Machine-learning estimates, not calculations

Within estimated HSE06, a single As atom replacing O and Mo substituting for Hf on neighbouring sites in polar orthorhombic HfO2 is found to have a binding energy (positive if they attract) (As_O(-1) + Mo_Hf(-2) → As_O–Mo_Hf(-3)) of 0.7 eV.